Approximate values from a learned model for possibly hypothetical materials:

* amorphous Ti13.3Hf11Zr9O66.7: ML-r2SCAN+rVV10 (remark: a learned potential made the glass) mass density (ρ) 6.28 g/cc
* amorphous Nb20.3Y4.9Ge3.7Sn1.8O69.2: ML-DFT (r2SCAN) (remark: a learned potential made the glass) zero-frequency dielectric constant 19.0
* orthorhombic TiSi(110)/hexagonal Sr3GaN3(0001) stack: ML-r2SCAN+rVV10 with HSE06 band edges (remark: this method failed a lab check) ΦBn -0.50 eV
* (1 3 1) Be1 Co2 Fe1 Ge2 surface in Cmmm: ML-DFT (r2SCAN) work function 4.74 eV
* cubic CoSi(110) on top of rhombohedral MgAl2Se4(0001): ML-r2SCAN+rVV10 (remark: this method failed a lab check) W_sep 0.27 J/m^2
* Pt(111) on TaSi2(11−21) (C40 structure): ML-r2SCAN+rVV10 (remark: this method failed a lab check) W_sep 4.80 J/m^2
* Ni(111) on Ti-ended Ti5Si3(10−11) (Mn5Si3 structure): ML-r2SCAN+rVV10 (remark: this method failed a lab check) W_sep 4.28 J/m^2
* CaZr2O2N2 in R-3m, at 300 K: ML-DFT (r2SCAN) isotopically pure lattice thermal conductivity 11.7 W m⁻¹ K⁻¹
* TlEuGaF6 in P312: ML-DFT (r2SCAN) hole effective mass mh* 48 m₀
* amorphous Si19.2Ta8.8La4.6O67.4: ML-DFT (r2SCAN) (remark: a learned potential made the glass) ΔE_form -3.04 eV per atom
* VMoTe4 in P-6m2: ML-r2SCAN+rVV10 G 23.4 GPa
* Nb2ZnCu2Ni3Rh in P6/mmm: ML-DFT (r2SCAN) G 81 GPa